Surrogate-model predictions

Interstitial hydrogen next to interstitial hafnium in o-HfO2 (Pca21) was studied in ML-estimated HSE06, where its fixed-charge binding energy for H_i(-1) + Hf_i(-2) → H_i–Hf_i(-3) equals 0.49 eV.

Within estimated r2SCAN, the 0 state of P_i in Si3N4 (β-phase) is found to have a migration barrier of 0.56 eV.

A vanadium interstitial neighboring a Si atom occupying a B lattice site in h-boron nitride was studied in estimated hybrid DFT (HSE06) (remark: shallow levels aren't counted), where its E(0/-) - E_VBM equals 5.06 eV.

Within ML-predicted HSE06, one K atom in an interstitial position paired with N substituting for As at nearest-neighbour distance in zinc-blende GaAs is found to have an association energy for N_As(0) + K_i(+1) + 2 e⁻ → N_As–K_i(-1) of 0.18 eV.

The first-neighbour pair formed by the Mg_Hf substitutional defect and an empty Hf lattice site in HfZrO4 (Pc) (an ordered alloy) was studied in estimated HSE06 (remark: shallow levels aren't counted), where its transition level for -1/-2 relative to the VBM equals 1.54 eV.

Within estimated HSE06, the 1NN complex of Te occupying one C site with a single Ba atom replacing C in 3C-SiC (F-43m) (remark: shallow levels aren't counted) is found to have a transition level above valence band (+3/+2) of 0.31 eV.

A single Ti vacancy next to Sn at a site normally held by Ti in antiferrodistortive SrTiO3 was studied in ML-predicted HSE06 (remark: shallow levels aren't counted), where its charge transition level (0/-4) below the conduction band minimum equals 2.12 eV.

Within ML-estimated HSE06, the La_Zr-V_Zr complex in monoclinic ZrO2 (P21/c) (remark: shallow levels aren't counted) is found to have a position of the 0/-1 level above the VBM of 1.17 eV.